crystal & symmetry & system & theory & remark & result \\
\hline
trigonal cadmium hydroxide chloride (Cd(OH)Cl) & No. 164 & - & ML-r2SCAN+D4 & - & static dielectric constant 7.0 \\
amorphous germanium-arsenic-sulfur (14 at.% Ge, 47 at.% As and 39 at.% S) & - & - & ML-r2SCAN+rVV10 & a learned potential made the glass & Young's modulus 20.8 GPa \\
YPt on amorphous SiO2 & - & - & ML-r²SCAN & a learned potential made the glass; this method failed a lab check & effective work function 3.29 eV \\
monoclinic ZnBa$_2$F$_6$ & No. 14 & - & ML-HSE & - & electronic permittivity 2.27 \\
ZnS$_{0.25}$Se$_{0.6875}$Te$_{0.0625}$/GaAs$_{1-x}$P$_x$ (x = 0.375) heterojunction on a (001) InP substrate & - & - & ML-HSE06+SOC & this method failed a lab check & hole barrier from the first layer into the second -0.73 eV \\
Ni2Cu2Au3 & I4/mmm & - & ML-r²SCAN & - & shear modulus 40.3 GPa \\
BaDyCuTe3 & Pnma & - & ML-r²SCAN & - & bulk modulus 37.9 GPa \\
cubic ZrMo$_2$ (110)/rhombohedral RbTmO$_2$ (0001) stack & - & - & ML-r2SCAN+rVV10 with HSE06 band edges & this method failed a lab check; 4f levels left out & electron barrier 4.36 eV \\
Hf$_5$Ga$_3$ deposited on AlN (000$\bar{1}$) & - & - & ML-r2SCAN with HSE06 band edges & this method failed a lab check & electron barrier 2.36 eV \\
Sr(SCN)2 & C2/c & Fe on Sr's site & ML-r2SCAN with HSE06 band edges & further charges may be stable & transition level above valence band (0/-1) 3.59 eV \\
Re$_3$Ba gate on a-SiO$_2$ & - & - & ML-r²SCAN & a learned potential made the glass; this method failed a lab check & effective work function 2.89 eV \\
cubic ZrMnCoF$_8$ & No. 225 & (100) surface & ML-r²SCAN & - & ionization potential 6.32 eV \\